# Values estimated by a neural network for materials that may not exist (not calculations)

YxBi1−xScO3 (x = 0.5)/CaSnO3 heterojunction, pseudomorphic on NaSbO3(001)
functional: an ML model of a dielectric-dependent hybrid + SOC
remark: this method failed a lab check
barrier height for holes going from Y0.5Bi0.5ScO3 to CaSnO3: 1.94 eV

Al1 At1 Te1 [No. 62], (001) surface plane
functional: ML-DFT-r2SCAN
VBM depth below vacuum: 5.79 eV

Ca1 Mn1 S4 Si1 [No. 31]
functional: ML-HSE06 with spin-orbit coupling where it matters, over all directions
conduction-band effective mass: 1.72 m_0

orthorhombic Ca2Si(100) with an orthorhombic FeSe2(010) overlayer
functional: ML-r2SCAN+rVV10
remark: this method failed a lab check
work of separation (WoS): 1.80 J m⁻²

amorphous Al74Zr26 oxynitride with 46% N
functional: ML-r2SCAN with HSE06's shift
remark: a learned potential made the glass; this method failed a lab check
estimated Tauc-plot optical bandgap: 3.78 eV

Ba15 In3 Mg1 Po1 [No. 65], (021) surface plane
functional: ML-DFT-r2SCAN
electron work function: 2.28 eV

Mn1 Ni2 Pt3 [No. 62]
functional: ML-r2SCAN, quasi-harmonic to first order
mean linear thermal expansion coefficient at room temperature from r2SCAN: 10.7 10⁻⁶/K

CaYV2O6 [P21]
functional: ML-r2SCAN+U
effective mass of a hole (m*_h): 6.1 m_0

Cs1 Cu3 I4 [No. 38], (100) surface plane
functional: ML-DFT-r2SCAN
VBM depth below vacuum: 4.42 eV

Ca3 P1 Sb1 [No. 12], Sb_{Ca} defect, in the growth that favours it most
functional: ML-r2SCAN+rVV10 with HSE06 band edges
remark: further charges may be stable
defect formation energy with E_F halfway between the VBM and CBM: 1.96 eV

Ga1 Te3 Y4 [No. 63], (010) surface plane
functional: an ML model of the study of adsorption in HSE06+D4 (starting from r2SCAN's structures)
adsorption energy E_ads of CO calculated using HSE06 with the D4 dispersion correction: -1.14 eV

Cmcm AgCuS(110) on Pnma GdScO3(001), fit 2
functional: ML-r2SCAN+rVV10
remark: this method failed a lab check
work of separation (WoS): 1.02 J m⁻²